Compound; Space group; Theory; Mean atomic volume [Å³/atom]
Mg6SnNi; P4/mmm; ML-r2SCAN meta-GGA; 20.3
CdSe2; Pa-3; ML-r2SCAN+rVV10; 24.4
Y5Cu4In; P4/mmm; ML-r2SCAN meta-GGA; 22.0
Sn5SSe4; C2/m; ML-r2SCAN+rVV10; 26.2
Ga4As4H4ICl3; Pm; ML-r2SCAN+rVV10; 22.0
Pd5Hg3Au; Cmmm; ML-r2SCAN+D4; 16.9
CoAlSi; F-43m; ML-r2SCANh; 13.5
La2Pt3Al4Co2; Cmmm; ML-r2SCAN meta-GGA; 18.3
CaScAgTe2S; Cmcm; ML-r2SCAN meta-GGA; 25.3
RbLiRuCl6; P-31c; ML-r2SCAN+rVV10; 26.9
Hf7Sc21Pd2C15; P-3m1; ML-GGA-PBEsol; 16.0
Ag3ZnAsO4; C2; ML-HSEsol; 14.5
SmAg3Zn7; R-3c; ML-r2SCAN meta-GGA; 16.7
YCrZn2; Cmcm; ML-r2SCAN meta-GGA; 18.8
Rb2SiSe3; P-1; ML-r2SCAN meta-GGA; 34.0
dicobalt phosphide; P-6; ML-r2SCAN meta-GGA; 10.6